Estimates for ideal, clean interfaces

According to ML-r2SCAN+rVV10, Si(100) [Fd-3m] with a HgPo(100) [Fm-3m] overlayer (remark: this method failed a lab check: work of separation) has a W_sep of 1.47 J/m².
According to ML-r2SCAN+rVV10, NaI(100) [Fm-3m] with a V6Si5(110) [Ibam] overlayer (remark: this method failed a lab check: work of separation) has a W_sep of 0.37 J/m².
According to ML-r2SCAN+rVV10, Ga(010) on SiO2(101) (α-cristobalite structure) (remark: this method failed a lab check: a work of adhesion's change between two substrates) has a W_sep of 0.24 J/m².
At the ML-r2SCAN+rVV10 level, LaCuO3(11-20) [R-3c] with an Os(0001) [P6_3/mmc] overlayer shows a W_sep of 2.91 J/m².
At the ML-r2SCAN+rVV10 level, MgSiN2(010) [Pna2_1] with a W(110) [Im-3m] overlayer (remark: this method failed a lab check: work of separation) shows a W_sep of 2.56 J/m².
At the ML-r2SCAN+rVV10 level, TaC(100) [Fm-3m] with a CrB(010) [Cmcm] overlayer shows a W_sep of 3.78 J/m².
According to ML-r2SCAN+rVV10, Hf5Ge3(0001) [P6_3/mcm] with a CoPt(101) [P4/mmm] overlayer has a W_sep of 3.57 J/m².
At the ML-r2SCAN+rVV10 level, R-3 CaPtF6(01-12) on R-3m Sr3V2O8(0001) shows a W_sep of 0.5 J/m².
According to ML-r2SCAN+rVV10, Mo2GaC(10-12) [P6_3/mmc] with a Zr(10-10) [P6_3/mmc] overlayer has a W_sep of 4.56 J/m².
According to ML-r2SCAN+rVV10, MoN(10-10) [P6_3mc] with an ErMg(100) [Pm-3m] overlayer has a W_sep of 3.81 J/m².
At the ML-r2SCAN+rVV10 level, F-43m ZnS(110) on I-42m NiSi3P4(101) shows a W_sep of 0.91 J/m².
At the ML-r2SCAN+rVV10 level, W(100) [Im-3m] with a HfB12(100) [Fm-3m] overlayer shows a W_sep of 5.98 J/m².